Within ML-r²SCAN, Li solute in Cu at 450 K is found to have a Gibbs energy of GB segregation of -0.3 eV.
Within ML-r2SCAN+rVV10, C32H28MgO14PbMo4 (space group C2/m, No. 12) is found to have a formation energy from the elements of -0.5 eV/atom.
Within ML-r2SCAN with HSE06 band edges, the CdZnTe2(110)–Mo2B interface (remark: this method failed a lab check) is found to have an electron injection barrier of 0.4 eV.
PrInH6 (space group R-3m, No. 166) was studied in ML-r²SCAN, where its CBM effective mass equals 0.4 m_0.
Within ML-r2SCAN+rVV10, a film of Y5Ge3(10-10) (P6_3/mcm) on Y2O3(110) (Ia-3) (remark: this method failed a lab check) is found to have a work per unit area to separate the interface into two free surfaces of 1.8 J/m2.
Within ML-r2SCAN with HSE06 band edges, the Ge(111)–TiPt3 interface (remark: this method failed a lab check) is found to have an electron injection barrier of 0.7 eV.
Within an ML model of a dielectric-dependent hybrid+SOC, the Ca0.5Ba0.5HfO3/SrSn0.75Hf0.25O3 heterojunction, pseudomorphic on SrTiO3(001) (remark: this method failed a lab check) is found to have a conduction band offset ΔE_c (positive if lower in Ba0.5Ca0.5HfO3) of -0.6 eV.
One silicon and one magnesium atom with their lattice sites swapped in Sr3MgSi4O12 (space group Pm-3m, No. 221) (charge: 0) was studied in ML-r²SCAN, where its antisite pair formation energy (nearby sites) equals 3.5 eV.
Within ML-r2SCAN+rVV10, a film of Pt2Si(101) (I4/mmm) on BaO(100) (Fm-3m) (remark: this method failed a lab check) is found to have a work per unit area to separate the interface into two free surfaces of 1.0 J/m2.
CaY3CuAg3Si4 (space group P6_3/mmc, No. 194) was studied in ML-PBEsol, where its modulus of elasticity in shear equals 46 GPa.
Ca2Mg7Al3P9 (space group P6_3, No. 173) was studied in ML-r²SCAN, where its formation energy from the elements equals -0.9 eV/atom.
Within ML-r2SCAN with HSE06 band edges, Ga on Ti's site in Ca4TiN4 (space group P-1) (in the growth that favours it most) (remark: further charges may be stable) is found to have an E_form (E_F at midgap) of 0.7 eV.